# Learned estimates of DFT results for real and hypothetical materials (not first-principles results)

- Nb3Te on Si(001), with segregated Ge: ML-r2SCAN with HSE06 band edges (remark: this method failed a lab check) Schottky barrier height for holes 0.71 eV
- iridium ditelluride on germanium (001): ML-r2SCAN with HSE06 band edges (remark: this method failed a lab check) Schottky barrier height for holes 0.02 eV
- Yb3Ge5 on silicon (110): ML-r2SCAN with HSE06 band edges (remark: this method failed a lab check) Schottky barrier height for holes 0.56 eV
- TaNi2 on boron arsenide (001): ML-r2SCAN with HSE06 band edges (remark: this method failed a lab check) Schottky barrier height for holes 0.46 eV
- TiIr3 on boron arsenide (001): ML-r2SCAN with HSE06 band edges (remark: this method failed a lab check) Schottky barrier height for holes 0.46 eV
- Ir2Si on zinc oxide (0001): ML-r2SCAN with HSE06 band edges (remark: this method failed a lab check) Schottky barrier height for holes 2.84 eV
- lanthanum dicarbide on cadmium selenide (000-1): ML-r2SCAN with HSE06 band edges (remark: this method failed a lab check) Schottky barrier height for holes 1.69 eV
- Pt3Zn on α-Ga2O3 (0001): ML-r2SCAN with HSE06 band edges (remark: this method failed a lab check) Schottky barrier height for holes 3.04 eV